# Properties predicted by machine learning (not first-principles results)

## HfGa2/Si(110) stack, with segregated Te
ML-r2SCAN with HSE06 band edges results
remark: this method failed a lab check
φBn: 0.2 eV

## Cu2InGaO4 in P-3m1
ML-r2SCAN meta-GGA results
static k value: 10

## Mg8RuPd2 in Immm
ML-r2SCAN meta-GGA results
formation energy from the elements: -0.3 eV per atom

## C4H5N3F2 in P-1, triclinic
ML-r2SCAN+rVV10 results
bulk modulus K: 16 GPa

## amorphous TiS (atomic ratio Ti:S = 35:65)
ML-r2SCAN+rVV10 results
remark: a learned potential made the glass
Young's modulus E: 59 GPa

## Mg2ZnP2 in Ibca
ML-GW (G₀W₀@r2SCAN) results
predicted E_gap: 2.1 eV

## LaSi/In2AsP(001) stack
ML-r2SCAN meta-GGA results
interface energy: -0.9 J m⁻²

## K2SbH in I4mm
ML-r2SCAN+rVV10 results
bulk modulus K: 13 GPa

## Fm-3m Pd(100) grown on R-3 CrCl3(0001)
ML-r2SCAN+rVV10 results
remark: this method failed a lab check
work of separation: 0.8 J m⁻²

## AlAsP (18.75% P)/InAlP (37.5% In) interface, strained to GaAs (001)
ML-HSE06+SOC results
remark: this method failed a lab check
valence band offset of the first layer with respect to the second layer: 0.2 eV

## Mg3O8V2 in Cmce, orthorhombic, migration of the Mg vacancy, ion charge: 2, path: the easiest
ML-HSE06 on a learned potential's paths results
diffusion barrier: 1.1 eV

## amorphous ZrCrN (atomic ratio Zr:Cr:N = 50:33:17)
ML-r2SCAN meta-GGA results
remark: a learned potential made the glass; the modulus is about 15% above a fully relaxed glass's
Young's modulus E: 104 GPa

## amorphous SiO2/HfO2 with a dipole layer of Sr oxide (3.6×10¹⁴ cations/cm²)
ML-r2SCAN meta-GGA results
remark: a learned potential made the glass; this method failed a lab check; the HfO2 is largely crystalline
threshold voltage shift: -1.15 V

## AsCaLi in R32, rhombohedral
ML-HSE06 hybrid DFT results
electronic contribution to the dielectric constant: 7.6

## Os(0001) coating on CdF2(110)
ML-r2SCAN+rVV10 results
remark: this method failed a lab check
work of separation: 1.3 J m⁻²

## garnet Li3Nd3O12Te2 (110)
ML-r2SCAN meta-GGA results
specific surface energy: 1.5 J m⁻²

## Sr0.5Pb0.5SnO3/BaZr0.5Ti0.5O3 interface, strained to PrScO3 (001)
an ML model of a dielectric-dependent hybrid+SOC results
remark: this method failed a lab check
valence band offset of the first layer with respect to the second layer: 0.6 eV

## Ca2In/H-terminated diamond(001) stack
ML-r2SCAN meta-GGA results
interface energy: 0.8 J m⁻²

## P63/mmc Ta2GaC(0001) on F-43m ScNiBi(110)
ML-r2SCAN+rVV10 with HSE06 band edges results
remark: this method failed a lab check
φBn: 0.1 eV

## amorphous Zr41Si32Al27 oxide
ML-r2SCAN+rVV10 results
remark: a learned potential made the glass
ΔEf: -3.3 eV per atom

## RuAl(110) coating on Mo-terminated MoB2(0001)
ML-r2SCAN+rVV10 results
remark: this method failed a lab check
work of separation: 5.0 J m⁻²

## Pm-3m Ti3AlC(100) deposited on R-3m BaSiF6(11-20)
ML-r2SCAN+rVV10 with HSE06 band edges results
remark: this method failed a lab check
φBn: 3.0 eV

## FrK2Sb (111) in Fm-3m, cubic
ML-r2SCAN+rVV10 results
ionization potential (IP): 1.8 eV

## amorphous Si65Mg35 oxynitride with 18% N
ML-HSE06 hybrid DFT results
remark: a learned potential made the glass
predicted bandgap with tail states: 4.5 eV

## Al2Ge4Sr3 in C2/m, monoclinic
ML-r2SCAN meta-GGA results
plasma frequency ωp: 1.5 eV

## Ag2GeTeS2 in Imm2, Ag vacancy
ML-r2SCAN+rVV10 with HSE06 band edges results
remark: further charges may be stable
charge-state transition level (0/1-) referenced to the VBM: 0.1 eV

## amorphous GeAsSe (atomic ratio Ge:As:Se = 26:22:52)
ML-r2SCAN+D3 results
remark: a learned potential made the glass
formation energy E_f: -0.1 eV per atom

## amorphous Hf–La–Ta–Sc–O (15.1 at.% Hf, 7.2 at.% La, 6.8 at.% Ta, 5.1 at.% Sc and 65.8 at.% O)
ML-r2SCAN+rVV10 results
remark: a learned potential made the glass
mass density: 7.8 g cm⁻³

## 1L-WSSe (Se side down)/Zr(0001)
ML-r2SCAN+rVV10 with HSE06 band edges results
remark: this method failed a lab check
φBn: 0.7 eV

## Ba3NaSbSe6 in R-3c, rhombohedral
ML-r2SCAN meta-GGA results
hole effective mass: 1.9 mₑ

## BeFe4SiTiW in I4_1md, tetragonal
ML-r2SCAN meta-GGA results
electron effective mass m*: 0.8 mₑ

## BaFe4Nb2O12 in I4/m
ML-r2SCAN+U and HSE06 results
electronic contribution to the dielectric constant: 5.0